Estimates, from a fitted model

For each compound: ML-estimated band gap [eV]; ML-estimated Debye temperature θ_D [K]; ML-estimated atomic volume [Å³]; ML-estimated static relative permittivity
Y₂Sb₃Te₄RhO₆ | 0.65 232 20 34.6
Bi₀.₉₅La₀.₀₅F₃ | 4.40 256 13.5 41.3
LiHoS2 | 3.50 312 20 14.9
K2Zr(AuS2)2 | 2.42 183 25 13.3
In₆O₇ | 1.60 341 14.7 16.2
W₂ScCsO₈ | 4.39 251 18.8 8.9
Ba2MgB5.2Sc0.8O12 | 6.06 457 11.6 8.3
Pr₁.₉₆Sm₀.₀₄Ru₂O₇ | 0.27 462 12.5 19.0
RbInSe2.7Te0.3O8 | 4.25 242 16.5 10.6
NdKSe₂O₆ | 4.64 273 16.3 9.6
La₂FeSe₂S₂ | 0.97 255 24 19.6
IrCu₂O₂ | 0.73 258 12.0 14.3
V₀.₇₅As₀.₂₅O | 0.16 491 11.1 18.9
B₂HgS₃.₉₅Se₀.₀₅ [I4̄] | 2.89 268 18.2 10.9
KTmBr₄O₁₂ [P1] | 4.96 237 16.0 7.9
CeTeO | 1.06 249 22 20.0
La4N0.5As1.5S3 | 1.29 257 26 20.7
GdCl₂.₇Br₀.₃ | 5.30 211 25 8.9
Li2MgSi0.98C0.02O4 [P21/c] | 7.32 677 10.4 6.5
BaSm2Se4 [Pnma] | 2.18 219 29 14.9
ZnLa₂SrO₅ [I4/mcm] | 4.78 394 14.6 27.9
Bi₃GaAl₃LiSe₁₁ | 1.41 198 26 25.8
Tl₂S₃ | 1.67 142 26 23.8
Cs₂Br₄PbCl₂ | 2.35 113 35 8.5